Surrogate-model predictions

According to ML-estimated HSE06 hybrid DFT, the complex formed by Ge substituting for Si and P substituting for Si in α-quartz silicon(IV) oxide has a binding energy (positive if they attract) (Ge_Si(0) + P_Si(-1) → Ge_Si–P_Si(-1)) of 1.11 eV.

At the estimated HSE06 hybrid DFT level, F on N's site next to O on N's site in h-BN (P63/mmc) shows a binding energy (positive if they attract) (F_N(+1) + O_N(+1) → F_N–O_N(+2)) of -0.96 eV.

At the ML-HSE06 hybrid DFT level, the complex formed by Ta substituting for Hf and Fe at an interstitial site in ordered Hf₀.₅Zr₀.₅O₂ (Pc, #7) (ordered mixed crystal) shows a binding energy (positive if they attract) (Fermi level at the conduction band's bottom) of 0.24 eV.

At the estimated HSE06 hybrid DFT level, the complex formed by Nb substituting for Ge and Sb substituting for Si in zinc-blende Si₀.₅Ge₀.₅ (F4̄3m, #216) (ordered mixed crystal) shows a binding energy (positive if they attract) (Nb_Ge(0) + Sb_Si(+1) → Nb_Ge–Sb_Si(+1)) of 0.4 eV.

According to surrogate HSE06 hybrid DFT, Li on Hf's site next to Zr on Hf's site in HfO2 (Pca21) (remark: shallow levels aren't counted) has a transition level below conduction band (+1/0) of 5.41 eV.

According to ML-HSE06 hybrid DFT, Sr on Al's site next to W on Al's site in theta-Al2O3 (C2/m) (remark: shallow levels aren't counted) has a transition level above valence band (0/-1) of 4.96 eV.

According to ML-estimated HSE06 hybrid DFT, the complex formed by Cl substituting for O and In substituting for Zn in wurtzite zinc monoxide (P6₃mc, #186) has a binding energy (positive if they attract) (Cl_O(+1) + In_Zn(+1) → Cl_O–In_Zn(+2)) of -0.79 eV.

According to ML-estimated HSE06 hybrid DFT, the complex formed by Cl substituting for O and Mn substituting for Si in hafnon (hafnium(IV) silicate) (remark: shallow levels aren't counted) has a transition level above valence band (-3/-4) of 7.22 eV.

At the ML-HSE06 hybrid DFT level, Nbᵢ migration in 3C-carborundum (F4̄3m, #216) (charge state +1) shows a migration barrier of 1.77 eV.

According to surrogate HSE06 hybrid DFT, K on La's site next to interstitial K in rhombohedral LaAlO3 (R-3c) has a binding energy (positive if they attract) (K_La(-2) + K_i(+1) → K_La–K_i(-1)) of 0.54 eV.

According to surrogate r2SCAN meta-GGA, V_As-mediated F_As diffusion in zinc-blende gallium monoarsenide (F4̄3m, #216) (charge state +3) has a migration barrier of 2.31 eV.

At the ML-HSE06 hybrid DFT level, K on In's site next to Mg on Ga's site in CuAu-I ordered InGaAs2 (P-4m2) (an ordered alloy) shows a binding energy (positive if they attract) (Fermi level at the conduction band's bottom) of -0.58 eV.